Learned estimates of DFT results for real and hypothetical materials (not simulated directly).

formula & symmetry & system & theory & migration energy barrier [eV] \\
\hline
BiSnO2Cl & I4mm & Bi migration by the interstitial mechanism, charge: 2, path: the easiest & ML-r2SCAN on a learned potential's paths & 0.54 \\